Rough figures, taken from calculations and perturbed at random.

We report the approximate DFT (r2SCAN) migration energy (Em) parallel to [1 0 0] for B hopping between interstitial positions in orthorhombic NiSi as 0.5 eV.
For the (Vac_O + Hf_Si) complex in low quartz (SiO2) (remark: at or just beyond a band edge in HSE06), the E(-/2-) - E_VBM at the approximate DFT (r2SCAN) level of theory is 6.31 eV.
Going by approximate HSE06 + SOC, the segregation energy relative to the bulk for interstitial C in an amorphous Ti0.50Si0.50 contact film on Si (site 2, coordinated to 1 Ti, sample 4) should be -1.15 eV.
The segregation energy at the most favorable site obtained with approximate DFT (r2SCAN) for the Mo(Ba) alloy at 650 K is -3.32 eV.
We consider the Ru (11-22) GB + C interstitial (site #1), for which the approximate LDA (Quantum ESPRESSO, on a learned potential's structure, mesh ang: 40) segregation energy per point defect is -1.28 eV.
The segregation energy at the most favorable site that approximate DFT (r2SCAN) assigns to Si in Ag at 550 K is -0.52 eV.
If approximate r²SCAN+rVV10 with HSE06 band edges is used for ZrSeS on Mo0.25W0.75Te2 (remark: unreliable, as it has next to no gap; this method failed a lab check: barrier for holes), the resulting valence-band offset (Mo0.25W0.75Te2 minus ZrSeS) is 1.2 eV.
Going by approximate HSE06 + SOC, the conduction-band offset (Al0.25Ga0.75N minus Al0.6875Ga0.3125N) for the Ga0.3125Al0.6875N/Ga0.75Al0.25N interface (substrate: AlN(0001)) should be -0.7 eV.
For the (Sc_Ti + La_Sr) complex in antiferrodistortive SrTiO3 (remark: sensitive to the host's soft mode; the perfect host can distort, which the reference lacks), the approximate hybrid DFT (HSE06) Eb for neutral defects (energy released on pairing) is about 2.86 eV.
In this work, the migration energy (Em) parallel to [1 0 0] for N migration by the vacancy mechanism in ZrSiO4 (I41/amd, zircon-type, on O's site, paired with a vacancy of O, charge +1) (remark: In r2SCAN a form with the empty site further from the guest, or the host further rearranged, lies up to 0.5 eV below the lowest compact form; The r2SCAN search in 96 sites also met a path whose top is at only about 1.8 eV) at the approximate hybrid DFT (HSE06) level is about 2.27 eV.
The ΔEm for 3D migration for Co hopping between interstitial positions in bixbyite Sc2O3 (q=+1, unpaired electrons: 2), according to approximate hybrid DFT (HSE06), is about 1.34 eV.
The approximate DFT (r2SCAN) number for the interfacial segregation energy relative to bulk In0.5Ga0.5As of cadmium substituted for gallium or indium at the interface between In0.5Ga0.5As and the InP(001) substrate (1.43·10¹⁴ at./cm²) is about 0.13 eV.
Evaluating the metastable E(5+/4+) - E_VBM for the (Sn_In + N_O) complex in bixbyite In2O3 (remark: N_O–Sn_In(+5) has rearranged away from the named sites; the host may rearrange around N_O–Sn_In(+5); N_O–Sn_In(+5) may not be converged) with approximate hybrid DFT (HSE06) gives about 0.8 eV.
